These calculated values have been blurred a little, so none is exact.

The short answer is that the approximate HSE06 E<sub>bind</sub> (Fermi energy at the valence band edge, isolated defects minus complex) for Ta on Mo's site next to a vacancy of Mo in 2H-MoS2 (P63/mmc) is about 0.52 eV.
We report the approximate HSE06 E<sub>bind</sub> (Fermi energy at the conduction band edge, isolated defects minus complex) for the Li<sub>Zn</sub>-S<sub>O</sub> complex in ZnO (remark: Li_Zn probably holds its hole too weakly here) as 0.09 eV.
Going by approximate HSE06, the E<sub>bind</sub> (Fermi energy at the conduction band edge, isolated defects minus complex) for the N<sub>O</sub>-N<sub>O</sub> complex in A-type La<sub>2</sub>O<sub>3</sub> (remark: a level of N_O–N_O may be missing) should be -0.55 eV.
For the Sn<sub>Ga</sub>-V<sub>Zn</sub> complex in InGaZnO<sub>4</sub> (P2/m, an ordered alloy), we find the approximate PBE0 E<sub>bind</sub> (Sn<sub>Ga</sub><sup>+</sup> + V<sub>Zn</sub><sup>2-</sup> → (Sn<sub>Ga</sub>–V<sub>Zn</sub>)<sup>-</sup>, isolated defects minus complex) to be 0.98 eV.
